# Output of a DFT surrogate for materials that may not exist (not calculations)

## HfCoNiIn (F-43m)
ML-r²SCAN results
CIELAB lightness L*: 75.0

## CoCu₂PdN (P4/mmm, No. 123)
ML-r²SCAN results
CIELAB lightness L*: 77.2

## BaHg₃ (P6₃/mmc, No. 194)
ML-r²SCAN results
CIELAB lightness L*: 72.6

## Ca2AlMgCu (P21/m)
ML-r²SCAN results
CIELAB lightness L*: 86.5

## Hf₃Ge₅ (C2/c, No. 15)
ML-r²SCAN results
CIELAB lightness L*: 79.2

## Sr7Ni21Pt (C2/c)
ML-r²SCAN results
CIELAB lightness L*: 79.4

## Sc4AlGaPd4 (Immm)
ML-r²SCAN results
CIELAB lightness L*: 73.5

## Ba₃Sr₂Ca₂Mg₄Co₂Sb₂ (P3m1, No. 156)
ML-r²SCAN results
CIELAB lightness L*: 72.0

## Co₃Cu₅Pd₃₀Ru₂ (Immm, No. 71)
ML-r²SCAN results
CIELAB lightness L*: 86.0

## Rh₂AgSb (P4/mmm, No. 123)
ML-r²SCAN results
CIELAB lightness L*: 78.8

## Mn₆Rh₇Al₁₆ (Fm-3m, No. 225)
ML-r²SCAN results
CIELAB lightness L*: 75.4

## Sr₅Y₅HfGe₈Pd (Cm, No. 8)
ML-r²SCAN results
CIELAB lightness L*: 72.3

## Ba₂CaRuO₆ (Fm-3m, No. 225)
ML-r²SCAN results
CIELAB lightness L*: 58.1

## TiNbFeAl (P4mm)
ML-r²SCAN results
CIELAB lightness L*: 79.1

## ZnSiAs (C2/m, No. 12)
ML-r²SCAN results
CIELAB lightness L*: 69.2

## Nd₂Re₃Si₅ (P4/mnc, No. 128)
ML-r²SCAN results
CIELAB lightness L*: 72.9